ML-r2SCAN+rVV10 predicts that hexagonal ruthenium (10-11) grown on loellingite iron diarsenide (010) (remark: this method failed a lab check) has an interface separation energy of 3.3 J/m^2.
ML-r2SCAN+rVV10 predicts that bcc tungsten (110) grown on orthorhombic V2MoO8 (010) (remark: this method failed a lab check) has an interface separation energy of 3.4 J/m^2.
ML-r2SCAN+rVV10 gives P63/mcm Ta5N6(10-10) on P63/mmc Ti2GaN(10-10) (remark: this method failed a lab check) an interface separation energy of 2.8 J/m^2.
ML-r2SCAN+rVV10 predicts that I4/mmm Pt2Si(112) on Fm-3m Co2FeAl(110) (remark: this method failed a lab check) has an interface separation energy of 4.0 J/m^2.
ML-r2SCAN+rVV10 predicts that Pm-3m Pd3Sn(100) on Cmce Ba2PdF6(100) (remark: this method failed a lab check) has an interface separation energy of 0.7 J/m^2.
ML-r2SCAN+rVV10 predicts that rhombohedral bismuth selenide (0001) grown on hexagonal gallium nitride (0001)A (remark: this method failed a lab check) has an interface separation energy of 1.1 J/m^2.
ML-r2SCAN+rVV10 predicts that Pm-3m NbO(100) on Fm-3m SrO(100) (remark: this method failed a lab check) has an interface separation energy of 1.3 J/m^2.
ML-r2SCAN+rVV10 predicts that orthorhombic Sr3GeO (010) grown on rhombohedral boron (01-12) (remark: this method failed a lab check) has an interface separation energy of 2.3 J/m^2.